Machine-learning estimates, not calculations

## C, Y_C with a neighbouring V_C in the +3 charge state, diamond-cubic
surrogate r2SCAN results
migration enthalpy: 8.41 eV